Surrogate-model predictions

We ran ML-estimated HSE06 on In at a W site paired with a V_W vacancy in tungstenite (WS2) (P63/mmc) (remark: shallow levels aren't counted) and found that its -1/-2 level, VBM-referenced is 0.55 eV.
We ran ML-predicted HSE06 on interstitial Cr paired with a Cr atom at an interstitial site in zinc-blende GaAs (F-43m) (remark: shallow levels aren't counted) and found that its transition level above valence band (+1/0) is 0.91 eV.
When the Li_Hf substitutional defect adjacent to Ga substituting for Zr in HfZrO4 (Pc) (an ordered alloy) is calculated with surrogate HSE06 (remark: shallow levels aren't counted), the location of ε(-2/-4) above the valence band edge is 1.93 eV.
When a nearest-neighbor pair of an extra, interstitial Fe atom and Be on the Si site in low quartz (SiO2) is calculated with ML-predicted HSE06 (remark: shallow levels aren't counted), the ε(0/-1) referenced to the valence band edge is 3.19 eV.
When a complex of the Mn interstitial and Ge on the Si sublattice at nearest-neighbour separation in diamond cubic Si (Fd-3m) is calculated with surrogate HSE06 (remark: shallow levels aren't counted), the E(+1/0) − E_VBM is 1 eV.
We ran ML-predicted HSE06 on the first-neighbour pair formed by N on the O sublattice and Sr occupying one Al site in α-Al2O3 (R-3c) (remark: shallow levels aren't counted) and found that its -1/-2 charge-state transition energy above the VBM is 4.21 eV.
When Ti occupying one In site directly beside Si at a site normally held by In in zinc-blende InP (F-43m) is calculated with ML-estimated HSE06 (remark: shallow levels aren't counted), the ε(+2/+1) − E_V is 0.75 eV.
When Li in place of one Ge atom next to a Be interstitial in germanium is calculated with surrogate HSE06 (remark: shallow levels aren't counted), the position of the +1/-1 level above the VBM is 0.12 eV.
We ran ML-HSE06 on a single Si atom replacing O and Hf at a site normally held by Zr on neighbouring sites in monoclinic ZrO2 (remark: shallow levels aren't counted) and found that its 0/-1 charge-state transition energy above the VBM is 3.27 eV.
We ran ML-HSE06 on the Cr_i defect next to B occupying one Hf site in baddeleyite-type HfO2 (remark: shallow levels aren't counted) and found that its transition level above valence band (-2/-3) is 5.31 eV.
We ran surrogate HSE06 on Ca on Sn's site next to Cl on O's site in rutile SnO2 (remark: shallow levels aren't counted) and found that its (+1/0) level measured from the valence band maximum is 0.69 eV.
When tellurium at a carbon site next to tungsten at a carbon site in diamond is calculated with ML-estimated HSE06 (remark: shallow levels aren't counted), the transition level above valence band (+4/+2) is 0.52 eV.